ML-r2SCAN+rVV10 gives paired Cu-on-Pa and Pa-on-Cu antisites in CuPaS3 in Cmcm (charge: 0) an E_f (close antisite pair) of 2.93 eV.
ML-r2SCAN meta-GGA predicts that Ca and Mg on each other's sites in Ca4MgGe2O9 in P21/c (charge: 0) has an E_f (close antisite pair) of 1.07 eV.
ML-r2SCAN meta-GGA gives Ga and Ge on each other's sites in Ga3GeO6 in R-3 (charge: 0) an E_f (close antisite pair) of -0.53 eV.
ML-r2SCAN meta-GGA predicts that Si and Sc on each other's sites in Y2Sc3Si4 in P4/mbm (charge: 0) has an E_f (close antisite pair) of 3.39 eV.
ML-r2SCAN+rVV10 predicts that paired Na-on-S and S-on-Na antisites in Na2S2 (sodium disulfide) in P63/mmc (charge: 0) has an E_f (close antisite pair) of 3.58 eV.
ML-r2SCAN meta-GGA gives paired In-on-Mg and Mg-on-In antisites in In3MgSr in I-4m2 (charge: 0) an E_f (close antisite pair) of 0.18 eV.
ML-r2SCAN meta-GGA gives paired Sc-on-Ge and Ge-on-Sc antisites in Ge4Sc5 in Pnma (charge: 0) an E_f (close antisite pair) of 3.73 eV.
ML-r2SCAN+rVV10 predicts that paired Cu-on-Se and Se-on-Cu antisites in Cu2KSe2 in P-3m1 (charge: 0) has an E_f (close antisite pair) of 2.39 eV.
ML-r2SCAN meta-GGA gives paired N-on-O and O-on-N antisites in H3N7O4Sc26 in P-3 (charge: 0) an E_f (close antisite pair) of -0.14 eV.
ML-r2SCAN meta-GGA predicts that paired Mg-on-Cu and Cu-on-Mg antisites in Ag2CuMg in Fm-3m (charge: 0) has an E_f (close antisite pair) of 0.17 eV.
ML-r2SCAN meta-GGA gives paired Ni-on-Si and Si-on-Ni antisites in Ni3Si (trinickel silicide) in Pm-3n (charge: 0) an E_f (close antisite pair) of 1.91 eV.
ML-r2SCAN meta-GGA gives Fe and Ta on each other's sites in FeTaO4 in Pnna (charge: 0) an E_f (close antisite pair) of 1.20 eV.
ML-r2SCAN+U gives paired B-on-Fe and Fe-on-B antisites in B8BiFe6O24Y in Cc (charge: 0) an E_f (close antisite pair) of 1.79 eV.
ML-r2SCAN meta-GGA gives paired Cr-on-Y and Y-on-Cr antisites in Y2Cr3O12 (yttrium chromate(VI)) in C222 (charge: 0) an E_f (close antisite pair) of 5.39 eV.
ML-r2SCAN+U gives paired Mn-on-Ir and Ir-on-Mn antisites in IrMn2Ni2O7 in P4/mmm (charge: 0) an E_f (close antisite pair) of 0.48 eV.
ML-r2SCAN meta-GGA gives Nb and Li on each other's sites in Nb4Li2Si5 in Ibam (charge: 0) an E_f (close antisite pair) of 1.90 eV.